According to ML-r2SCAN, MoIr3 on CdS(0001) has an interfacial energy of 1.54 J/m2.
At the ML-r²SCAN+U level, In and Sb on each other's sites in Mn2InSbO6 (R3, no. 146) (charge: 0) shows an energy cost of swapping two nearby atoms of 0.83 eV.